Neural-network predictions for materials that may not exist (not simulated directly)

Ba2InAlSe5 (Cmc21) was studied in ML-r²SCAN+rVV10, where its hole effective mass equals 1.52 m0.

Within ML-r²SCAN+rVV10, ZnAu2Se6S12Cl6 (P-1) is found to have a hole effective mass of 3.17 m0.

Rb6TePbF14 (I212121) was studied in ML-DFT-r2SCAN, where its hole effective mass equals 12.4 m0.

Within ML-DFT-r2SCAN, CaPdSeO6 (P312) is found to have a hole effective mass of 5.0 m0.

Ca5OS4 (I4) was studied in ML-r²SCAN+rVV10, where its hole effective mass equals 1.10 m0.

C16H17ClAs2O3 (P-1) was studied in ML-r²SCAN+rVV10, where its hole effective mass equals 10.5 m0.

Within ML-r²SCAN+U, In2MnO5 (Cmcm) is found to have a hole effective mass of 2.31 m0.

Within ML-r²SCAN+rVV10, C11H16BNO4 (P21) is found to have a hole effective mass of 8.9 m0.

Within ML-DFT-r2SCAN, MgTaO3 (P21/c) is found to have a hole effective mass of 2.18 m0.

Within ML-DFT-r2SCAN, Na6Li15Ga2Cu3O19 (Cccm) is found to have a hole effective mass of 7.9 m0.

Within ML-r²SCAN+rVV10, ordered GeSe0.5S0.5 (Pmn21) is found to have a hole effective mass of 0.58 m0.

Within ML-r²SCAN+rVV10, C16H12N2O5 (C2) is found to have a hole effective mass of 8.5 m0.

calcium metaborate(I) was studied in ML-DFT-r2SCAN, where its hole effective mass equals 2.74 m0.

BiGaTiS5 (Pna21) was studied in ML-r²SCAN+rVV10, where its hole effective mass equals 1.12 m0.

SrCa2Fe3Br15 (P21/m) was studied in ML-r²SCAN+U, where its hole effective mass equals 6.6 m0.

Within ML-r²SCAN+U+rVV10, KMnSrCl5 (C2/c) is found to have a hole effective mass of 6.8 m0.

Within ML-DFT-r2SCAN, Rb3MgZn2F9 (P-3m1) is found to have a hole effective mass of 3.3 m0.

Mg3CdSiAg2Te7 (P21) was studied in ML-r²SCAN+rVV10, where its hole effective mass equals 0.90 m0.

Within ML-r²SCAN, without spin-orbit coupling, averaged at 300 K, over all directions, KLa6Te8Rh3 (I4132) is found to have a direction-averaged hole mass of 1.79 m0.

YSCl (Pnma) was studied in ML-DFT-r2SCAN, where its hole effective mass equals 1.04 m0.

Within ML-r²SCAN+rVV10, Li6Ac3B3Te4S8 (P-1) is found to have a hole effective mass of 1.01 m0.

Within ML-r²SCAN+U, MgGa6O16 (P2/m) is found to have a hole effective mass of 5.1 m0.

Within ML-DFT-r2SCAN, Ba3CaBi2O9 (P-3m1) is found to have a hole effective mass of 2.40 m0.

Within ML-r²SCAN+U, LiU2O6 (C2/c) is found to have a hole effective mass of 20.7 m0.

Within ML-DFT-r2SCAN, Cu2HfO4 (C2/m) is found to have a hole effective mass of 2.92 m0.

FeScSe3 (P-1) was studied in ML-r²SCAN+rVV10, where its hole effective mass equals 0.90 m0.

ReI2Cl (Cmcm) was studied in ML-r²SCAN+rVV10, where its hole effective mass equals 2.65 m0.

TlPb8O4Br9 (P4/n) was studied in ML-r²SCAN+rVV10, where its hole effective mass equals 3.6 m0.

PtIn2Se4 (I4/m) was studied in ML-r²SCAN+rVV10, where its hole effective mass equals 1.28 m0.

N6H6S6 (P21/c) was studied in ML-r²SCAN+rVV10, where its hole effective mass equals 2.70 m0.

Within ML-r²SCAN+rVV10, C14H12Br2N2O (P-1) is found to have a hole effective mass of 7.1 m0.

MnPdO4 (P3m1) was studied in ML-DFT-r2SCAN, where its hole effective mass equals 4.7 m0.